Estimated by a model fitted to DFT

estimated r2SCAN+rVV10 gives Lu(101̄0) with an YZn(100) overlayer a work of interfacial separation of 2.68 J/m2. estimated r2SCAN+rVV10 gives Sb(011̄5) with a Na(100) overlayer a work of interfacial separation of 0.97 J/m2. estimated r2SCAN+rVV10 predicts that AlF₃(101̄4) with a ScPd₃(110) overlayer (remark: this method failed a lab check: work of separation) has a work of interfacial separation of 1.02 J/m2. estimated r2SCAN+rVV10 gives ZnSe(111)A with a WB₂(0001) overlayer (remark: this method failed a lab check: work of separation) a work of interfacial separation of 2.09 J/m2. estimated r2SCAN+rVV10 gives PbO(100) with a Be(101̄1) overlayer (remark: this method failed a lab check: work of separation) a work of interfacial separation of 0.44 J/m2. estimated r2SCAN+rVV10 gives HfMo₂(110) with a Co₂MnSi(110) overlayer a work of interfacial separation of 4.26 J/m2. estimated r2SCAN+rVV10 gives BaNbO₃(111) with a Pd(111) overlayer a work of interfacial separation of 3.85 J/m2. estimated r2SCAN+rVV10 predicts that RbCaF₃(110) with a t-ZrO₂(100) overlayer has a work of interfacial separation of 1.56 J/m2. estimated r2SCAN+rVV10 gives rhombohedral Ga₂O₃(0001) with a Ba₃V₂O₈(0001) overlayer a work of interfacial separation of 1.39 J/m2. estimated r2SCAN+rVV10 predicts that the Pb(111)/V-terminated SrVO₃(001) interface (remark: this method has passed no lab check, and failed one on pairs that react) has a work of separation (WoS) of 0.66 J/m2. estimated r2SCAN+rVV10 predicts that Cr₃C(011) with a Mn₂Au(103) overlayer has a work of interfacial separation of 3.85 J/m2. estimated r2SCAN+rVV10 gives Fm-3m Co2FeAl(110) on Pm-3m ScPt(111) a work of interfacial separation of 3.34 J/m2. estimated r2SCAN+rVV10 gives Fd-3m TiW(111) [bcc (111)] on P-3m1 CaMg2Sb2(0001) (remark: this method failed a lab check: work of separation) a work of interfacial separation of 2.55 J/m2. estimated r2SCAN+rVV10 gives ferroelectric orthorhombic HfO₂(110) with a Cd(101̄1) overlayer (remark: this method failed a lab check: work of separation) a work of interfacial separation of 0.84 J/m2. estimated r2SCAN+rVV10 gives Pm-3m NbRh3(100) on Pbam Ru5Si3(010) a work of interfacial separation of 4.86 J/m2. estimated r2SCAN+rVV10 predicts that cubic GeTe(111) with a Pd(111) overlayer (remark: this method failed a lab check: work of separation) has a work of interfacial separation of 2.12 J/m2.